Estimates for ideal, clean interfaces

crystal; theory; remark; interfacial work of separation [J/m^2]
P4/nmm InBi(001) on Fm-3m LaS(100); ML-estimated r2SCAN+rVV10; -; 0.8
Ag(001)/Nb2O5(110) interface; ML-estimated r2SCAN+rVV10; this method failed a lab check: a work of adhesion's change between two substrates; 0.8
Al(110) (Fm-3m) deposited on NdHg(110) (Pm-3m); ML-estimated r2SCAN+rVV10; -; 1.8
Ti3B4(001) (Immm) deposited on NdMg2(111) (Fd-3m); ML-estimated r2SCAN+rVV10; -; 2.2
Zr(0001)/ZrN(110) interface; ML-estimated r2SCAN+rVV10; this method has passed no lab check, and failed one on pairs that react; 3.9
PtTe2(0001) (P-3m1) deposited on RuAl(111) (Pm-3m); ML-estimated r2SCAN+rVV10; -; 3.1
PdCoO2(01-12) (R-3m) deposited on RbAu(110) (Pm-3m); ML-estimated r2SCAN+rVV10; this method failed a lab check: work of separation; 1
CdS(10-10) (P63mc) deposited on CsN3(110) (I4/mcm); ML-estimated r2SCAN+rVV10; -; 0.1